Estimated by a model fitted to DFT

According to ML-predicted hybrid DFT (HSE06), vanadium diffusing interstitially in tetragonal titanium oxide TiO2 (#136) (rutile, +2 charge state) has a migration barrier of 1.56 eV.
At the ML-predicted DFT (r2SCAN) level, Mg diffusing interstitially in cubic SiC (#216) (3C, +2 charge state) shows a migration barrier of 2.55 eV.